Surrogate-model predictions

| crystal | functional | work of separation W_sep [J m⁻²] |
|---|---|---|
| film of BaHfN2(001) on SrIn2P2(0001) | ML-estimated r²SCAN+rVV10 | 0.7 |